Surrogate-model predictions

With ML-r²SCAN+rVV10, we obtain for SrSn₂As₂(0001) (R3̄m) on a PtSi(101) (Pnma) substrate an ideal work of separation (W_sep) of 1.36 J m-2. Calculations on Pd(111) (Fm3̄m) on a Co(100) (Fm3̄m) substrate with ML-r²SCAN+rVV10 yield an ideal work of separation (W_sep) of 4.14 J m-2. Calculations on the YOF(0001) (rhombohedral oxyfluoride type)–Sn(100) interface with ML-r²SCAN+rVV10 (remark: this method failed a lab check: a work of adhesion's change between two substrates) yield a separation work of 0.32 J m-2. With ML-r²SCAN+rVV10, we obtain for Cu₃VSe₄(110) (P4̄3m) on a CaS(100) (Fm3̄m) substrate an ideal work of separation (W_sep) of 0.67 J m-2. With ML-r²SCAN+rVV10, we obtain for P42/mnm TaO2(100) on Cmcm Ta3N5(001) (remark: this method failed a lab check: work of separation) an ideal work of separation (W_sep) of 1.49 J m-2. With ML-r²SCAN+rVV10, we obtain for Pd₂B(010) (Pnnm) on a V₂B₃(111) (Cmcm) substrate an ideal work of separation (W_sep) of 3.2 J m-2. Calculations on Pd₇Se₄(110) (P2₁2₁2) on an Y₂C(0001) (R3̄m) substrate with ML-r²SCAN+rVV10 yield an ideal work of separation (W_sep) of 3.31 J m-2. Calculations on V₂C(111) (Pbcn) on an InTaO₄(111̄) (P2/c) substrate with ML-r²SCAN+rVV10 (remark: this method failed a lab check: work of separation) yield an ideal work of separation (W_sep) of 3.05 J m-2. Calculations on Pd(111) (Fm3̄m) on a NbSe₂(0001) (P6₃/mmc) substrate with ML-r²SCAN+rVV10 yield an ideal work of separation (W_sep) of 1.73 J m-2. With ML-r²SCAN+rVV10, we obtain for CuMnAs(100) (P4/nmm) on a ZrGe₂(010) (Cmcm) substrate an ideal work of separation (W_sep) of 2.41 J m-2. Calculations on Cr(110) (Im3̄m) on a Dy(101̄0) (P6₃/mmc) substrate with ML-r²SCAN+rVV10 yield an ideal work of separation (W_sep) of 2.86 J m-2. Calculations on Cu₁₅Si₄(100) (I4̄3d) on a RbH(100) (Fm3̄m) substrate with ML-r²SCAN+rVV10 (remark: this method failed a lab check: work of separation) yield an ideal work of separation (W_sep) of 0.93 J m-2. Calculations on Pmmn CrSBr(001) on Cmce LaOS(111) with ML-r²SCAN+rVV10 yield an ideal work of separation (W_sep) of 0.34 J m-2. With ML-r²SCAN+rVV10, we obtain for Cu₃Ge(100) (Pmmn) on a Sn(100) (I4₁/amd) substrate an ideal work of separation (W_sep) of 1.57 J m-2. With ML-r²SCAN+rVV10, we obtain for LaTe(100) (Fm3̄m) on a Ba₂PCl(101̄4) (R3̄m) substrate (remark: this method failed a lab check: work of separation) an ideal work of separation (W_sep) of 1.02 J m-2. Calculations on P63/mmc Ti2GaN(0001) on P63/mmc Dy(0001) with ML-r²SCAN+rVV10 yield an ideal work of separation (W_sep) of 3.11 J m-2. Calculations on RuAl(110) (Pm3̄m) on a NiSi₂(110) (Fm3̄m) substrate with ML-r²SCAN+rVV10 yield an ideal work of separation (W_sep) of 4.09 J m-2. With ML-r²SCAN+rVV10, we obtain for NiAl(110) (Pm3̄m) on a Zr₃GeO₈(103) (I4̄2m) substrate (remark: this method failed a lab check: work of separation) an ideal work of separation (W_sep) of 1.91 J m-2. With ML-r²SCAN+rVV10, we obtain for NiMnSb(100) (F4̄3m) on a PbZrO₃(001) (Pbam) substrate (remark: this method failed a lab check: work of separation) an ideal work of separation (W_sep) of 1.69 J m-2. With ML-r²SCAN+rVV10, we obtain for TiSi(210) (Pnma) on a MgTa₂O₆(101) (P4₂/mnm) substrate (remark: this method failed a lab check: work of separation) an ideal work of separation (W_sep) of 0.96 J m-2. With ML-r²SCAN+rVV10, we obtain for RbAu(110) (Pm3̄m) on a SnO₂(100) (P4₂/mnm) substrate an ideal work of separation (W_sep) of 0.82 J m-2. With ML-r²SCAN+rVV10, we obtain for Y₄C₅(010) (Pbam) on a PdTe(101̄0) (P6₃/mmc) substrate an ideal work of separation (W_sep) of 1.94 J m-2. With ML-r²SCAN+rVV10, we obtain for V₃B₄(001) (Immm) on a BiInO₃(110) (Pna2₁) substrate (remark: this method failed a lab check: work of separation) an ideal work of separation (W_sep) of 2.06 J m-2. Calculations on Fm-3m HfC(100) on Pm-3m LaMg(100) with ML-r²SCAN+rVV10 yield an ideal work of separation (W_sep) of 1.79 J m-2. Calculations on the KBr(110) (rock salt type)–Cu(001) interface with ML-r²SCAN+rVV10 (remark: this method failed a lab check: a work of adhesion's change between two substrates) yield a separation work of 0.49 J m-2. With ML-r²SCAN+rVV10, we obtain for WB(001) (I4₁/amd) on a V(110) (Im3̄m) substrate an ideal work of separation (W_sep) of 5.98 J m-2. Calculations on MoO₂(100) (P2₁/c) on a Pd₃B(001) (Pnma) substrate with ML-r²SCAN+rVV10 yield an ideal work of separation (W_sep) of 1.54 J m-2. With ML-r²SCAN+rVV10, we obtain for LaCuO₃(011̄2) (R3̄c) on a Rh(100) (Fm3̄m) substrate an ideal work of separation (W_sep) of 3.77 J m-2. Calculations on Ca₂SiO₄(100) (Pnma) on a BeS(110) (F4̄3m) substrate with ML-r²SCAN+rVV10 yield an ideal work of separation (W_sep) of 1.64 J m-2. With ML-r²SCAN+rVV10, we obtain for W₂C(010) (Pbcn) on a ZnO₂H₂(001) (P2₁2₁2₁) substrate (remark: this method failed a lab check: work of separation) an ideal work of separation (W_sep) of 2.37 J m-2. With ML-r²SCAN+rVV10, we obtain for I4/mmm TaNi2(110) on I4/mmm In(101) an ideal work of separation (W_sep) of 2.55 J m-2. With ML-r²SCAN+rVV10, we obtain for Re(0001) (P6₃/mmc) on a ScPt(111) (Pm3̄m) substrate an ideal work of separation (W_sep) of 3.44 J m-2.